Surrogate-model predictions

formula	theory	remark	result
cubic NdPt2(111) on a tetragonal ZrAl3(001) substrate	ML-estimated r²SCAN+rVV10	-	work of interfacial separation 3.4 J/m2
tetragonal Nb4N5(100) on an orthorhombic BaNb2O6(001) substrate	ML-estimated r²SCAN+rVV10	this method failed a lab check: work of separation	work of interfacial separation 1.8 J/m2
hexagonal WSe2(0001) on a rhombohedral KPrO2(0001) substrate	ML-estimated r²SCAN+rVV10	-	work of interfacial separation 0.3 J/m2
P-3m1 Ta2C(01-11) on Fm-3m Ir(111)	ML-estimated r²SCAN+rVV10	-	work of interfacial separation 5 J/m2
orthorhombic Ba2ZnAs2(110) on a tetragonal LaCuOSe(100) substrate	ML-estimated r²SCAN+rVV10	-	work of interfacial separation 0.8 J/m2
cubic SrS(100) on a tetragonal ZrO2(100) substrate	ML-estimated r²SCAN+rVV10	-	work of interfacial separation 0.7 J/m2
cubic ZnGa2O4(100) on a tetragonal SnO(001) substrate	ML-estimated r²SCAN+rVV10	-	work of interfacial separation 0.8 J/m2
B-terminated W2B(001)/Sc(0001) interface	ML-estimated r²SCAN+rVV10	this method has passed no lab check, and failed one on pairs that react	work of separation (WoS) 4.2 J/m2
orthorhombic VB(010) on a tetragonal MnO2(110) substrate	ML-estimated r²SCAN+rVV10	this method failed a lab check: work of separation	work of interfacial separation 3.9 J/m2
tetragonal NbP(101) on a hexagonal CdS(10-10) substrate	ML-estimated r²SCAN+rVV10	this method failed a lab check: work of separation	work of interfacial separation 1.4 J/m2
orthorhombic PdSi(111) on a cubic Ni(100) substrate	ML-estimated r²SCAN+rVV10	-	work of interfacial separation 4.7 J/m2
tetragonal HfH2(112) on a tetragonal Fe2B(001) substrate	ML-estimated r²SCAN+rVV10	-	work of interfacial separation 3 J/m2
cubic Na(110) on a cubic Nb3Te(110) substrate	ML-estimated r²SCAN+rVV10	-	work of interfacial separation 1.1 J/m2
tetragonal CuBS2(103) on a monoclinic Nb2O5(100) substrate	ML-estimated r²SCAN+rVV10	-	work of interfacial separation 0.6 J/m2
P-4m2 Si3Ge(210) [diamond structure (310)] on I4/mcm Ba3TiS5(001)	ML-estimated r²SCAN+rVV10	-	work of interfacial separation 1.1 J/m2
tetragonal Ti5Se4(110) on a trigonal TiS2(0001) substrate	ML-estimated r²SCAN+rVV10	this method failed a lab check: work of separation	work of interfacial separation 0.9 J/m2
P63/mmc Ti2InN(0001) on Fm-3m PtIn2(111)	ML-estimated r²SCAN+rVV10	-	work of interfacial separation 3 J/m2
tetragonal Pd4Se(100) on a rhombohedral Ba3V2O8(01-12) substrate	ML-estimated r²SCAN+rVV10	this method failed a lab check: work of separation	work of interfacial separation 0.9 J/m2
hexagonal Re(0001) on an orthorhombic Cu2MgSiS4(010) substrate	ML-estimated r²SCAN+rVV10	this method failed a lab check: work of separation	work of interfacial separation 1.7 J/m2
cubic LaRu2(100) on a cubic ThSe(100) substrate	ML-estimated r²SCAN+rVV10	-	work of interfacial separation 2.2 J/m2
hexagonal BeO(11-20) on a rhombohedral AgScO2(01-12) substrate	ML-estimated r²SCAN+rVV10	-	work of interfacial separation 1.7 J/m2
Sc2Si2O7(110)/V(110) interface	ML-estimated r²SCAN+rVV10	this method failed a lab check: a work of adhesion's change between two substrates	work of separation (WoS) 1.7 J/m2
Fm-3m Ni(111) on Fm-3m SnF3(100)	ML-estimated r²SCAN+rVV10	this method failed a lab check: work of separation	work of interfacial separation 0.5 J/m2
orthorhombic CuTe(001) on a rhombohedral RbTbSe2(10-14) substrate	ML-estimated r²SCAN+rVV10	this method failed a lab check: work of separation	work of interfacial separation 0.3 J/m2